Rough figures, taken from calculations and perturbed at random

When a Hf_Si substitution next to a vacancy on the N site in β-Si3N4 (P63/m) is calculated with approximate HSE06, the equilibrium binding energy at the valence band's top is 1.39 eV.
When Zr_Rh with a neighbouring V_Rh in Rh (Fm-3m) (fcc) is calculated with approximate r2SCAN, the migration barrier (in all three dimensions) is 1.62 eV.
When a single Cl atom replacing S directly beside a vacant W site in bulk 2H-WS2 is calculated with approximate HSE06, the binding energy of the complex formed via Cl_S(0) + v_W(-2) → Cl_S–v_W(-2) is 2.74 eV.
When interstitial H immediately neighbouring O at an interstitial site in ferroelectric orthorhombic HfO2 is calculated with approximate HSE06, the position of the +1/-1 level above the VBM is 1.89 eV.
We ran approximate r2SCAN on migration of interstitial sodium in TiO2 (P42/mnm) (rutile, charge +1) and found that its migration barrier (along [0 0 1]) is 0.34 eV.
When substitutional Ti on the Si site and an interstitial C atom on neighbouring sites in 4H-SiC is calculated with approximate HSE06, the transition level above valence band (-1/-2) is 2.36 eV.
When a nearest-neighbor pair of an O_i interstitial and a Sn_Ga substitution in InGaZnO4 (P2/m) (an ordered alloy) is calculated with approximate HSE06, the Fermi-level-dependent binding energy at the conduction band's bottom is 1.44 eV.
We ran approximate HSE06 on N substituting for B immediately neighbouring Be occupying one B site in bulk hexagonal BN and found that its binding energy (positive if they attract) (Be_B(-1) + N_B(+1) → Be_B–N_B(0)) is 1.89 eV.
When hafnium migration by the interstitial mechanism in ZnSe (F-43m) (zinc-blende, charge +2) is calculated with approximate r2SCAN, the energy barrier for diffusion (excluding formation) (in all three dimensions) is 1.03 eV.
We ran approximate HSE06 on the F_i-H_i complex in α-quartz SiO2 (remark: F_i can rearrange into a lower defect) and found that its binding energy at E_F = mid-gap is 2.53 eV.
We ran approximate r2SCAN on W interstitial carrying total charge +6 in bixbyite Sc2O3 (remark: r2SCAN's barrier changed by -1.05 eV from the smaller supercell to the larger, so it may not be converged in the cell's size; In r2SCAN a form with the displaced host atom further from the guest, or the host further rearranged, lies up to 1.3 eV below the lowest compact form) and found that its energy barrier for diffusion (excluding formation) (in all three dimensions) is 2.15 eV.
We ran approximate HSE06 on substitutional C on the O site in the first coordination shell of F on the O sublattice in HfZrO4 (Pc) (an ordered alloy) (remark: the host may rearrange around C_O–F_O(+5)) and found that its +5/+3 level relative to the VBM is 3.2 eV.
When the Sc-on-Al substitution and one C atom in place of a host N atom on neighbouring sites in wurtzite AlN (P63mc) is calculated with approximate HSE06, the pair binding energy (C_N(+3) + Sc_Al(0) → C_N–Sc_Al(+3)) is 1.46 eV.
We ran approximate HSE06 on the V_Zn-V_Zn complex in ZnTe (F-43m) (remark: v_Zn–v_Zn can rearrange into a lower defect) and found that its equilibrium binding energy at the conduction band's bottom is -1.67 eV.
We ran approximate HSE06 on N on O's site next to a vacancy of O in cubic Y2O3 and found that its fixed-charge binding energy (q = +1) is 0.76 eV.
We ran approximate HSE06 on N on the O site next to a H atom at an interstitial site in rhombohedral LaAlO3 (R-3c) and found that its binding energy of the neutral pair is 4.88 eV.